ML estimates for materials that may not exist (not first-principles results).

Crystal  Symmetry  Functional  Formation energy [eV/atom]
WPd3Ni4  I4/mmm, tetragonal  ML-r2SCAN  0.01